| formula | symmetry | case | functional | result |
|---|---|---|---|---|
| K2NaCa3BiAs4 | R3, #146 | temperature: 300 K | ML-r2SCAN | phonon thermal conductivity of the isotopically pure crystal 0.96 W/mK |
| Sr2La2Fe2RuO10 | Pnma | at 300 K | ML-r2SCAN | phonon thermal conductivity of the isotopically pure crystal 2.83 W/mK |
| Gd16AlBi3O29 | P-1 | at 300 K | ML-r2SCAN | phonon thermal conductivity of the isotopically pure crystal 2.40 W/mK |
| Ge(CrO4)2 | C2/c, #15 | - | ML-r2SCAN+rVV10 | average lattice thermal conductivity κL at 300 K without isotope scattering (Boltzmann transport equation, r2SCAN) 3.03 W/mK |
| TlSrVO5 | C2/c, #15 | temperature: 300 K | ML-r2SCAN | phonon thermal conductivity of the isotopically pure crystal 1.57 W/mK |
| Rb2PdSi5S12 | R3m | at 300 K | ML-r2SCAN | phonon thermal conductivity of the isotopically pure crystal 0.77 W/mK |
| Ac4MgSe7 | P-3m1, #164 | - | ML-r2SCAN+rVV10 | average lattice thermal conductivity κL at 300 K without isotope scattering (Boltzmann transport equation, r2SCAN) 1.09 W/mK |
| ScGaO3 | R-3 | at 300 K | ML-r2SCAN | phonon thermal conductivity of the isotopically pure crystal 10.0 W/mK |
| La2CoSnO6 | P21/c, #14 | temperature: 300 K | ML-r2SCAN+U | phonon thermal conductivity of the isotopically pure crystal 4.1 W/mK |
| Na2ThGa2Pb3S10 | P1 | at 300 K | ML-r2SCAN+rVV10 | phonon thermal conductivity of the isotopically pure crystal 0.54 W/mK |
| Zn3Te2S | Cc, #9 | - | ML-r2SCAN | average lattice thermal conductivity κL at 300 K without isotope scattering (Boltzmann transport equation, r2SCAN) 10.8 W/mK |
| Li3CoMn2O6 | C2 | at 300 K | ML-r2SCAN+U | phonon thermal conductivity of the isotopically pure crystal 6.4 W/mK |
| Ca2V3O8 | P-1 | at 300 K | ML-r2SCAN+U | phonon thermal conductivity of the isotopically pure crystal 5.9 W/mK |
| LiKSn2Si3As6 | I222, #23 | temperature: 300 | ML-r2SCAN+rVV10 | average lattice thermal conductivity κL at 300 K without isotope scattering (Boltzmann transport equation, r2SCAN) 1.53 W/mK |
| Ca3LaN3 | P21/c, #14 | temperature: 300 K | ML-r2SCAN | phonon thermal conductivity of the isotopically pure crystal 2.20 W/mK |
| KCuU2V2O12 | P21/c, #14 | - | ML-r2SCAN | average lattice thermal conductivity κL at 300 K without isotope scattering (Boltzmann transport equation, r2SCAN) 1.09 W/mK |
| Ca6TiNi2O11 | P1, #1 | temperature: 300 K | ML-r2SCAN | phonon thermal conductivity of the isotopically pure crystal 3.6 W/mK |
| BP | F-43m, #216 | temperature: 300 | ML-r2SCAN+rVV10 | average lattice thermal conductivity κL at 300 K without isotope scattering (Boltzmann transport equation, r2SCAN) 323 W/mK |
| CaLa2O4 | Fd-3m, #227 | temperature: 300 K | ML-r2SCAN | phonon thermal conductivity of the isotopically pure crystal 7.6 W/mK |
| KFe2OF6 | R3m, #160 | temperature: 300 K | ML-r2SCAN+U | phonon thermal conductivity of the isotopically pure crystal 1.63 W/mK |
| BiMg2InO6 | R3 | at 300 K | ML-r2SCAN | phonon thermal conductivity of the isotopically pure crystal 9.6 W/mK |
| La2Mg2Te5 | Pm | - | ML-r2SCAN | average lattice thermal conductivity κL at 300 K without isotope scattering (Boltzmann transport equation, r2SCAN) 0.99 W/mK |
| HgCaSe2 | P-4m2, #115 | temperature: 300 | ML-r2SCAN+rVV10 | average lattice thermal conductivity κL at 300 K without isotope scattering (Boltzmann transport equation, r2SCAN) 0.78 W/mK |
| BiAsSe3 | C2/m, #12 | temperature: 300 K | ML-r2SCAN+rVV10 | phonon thermal conductivity of the isotopically pure crystal 1.03 W/mK |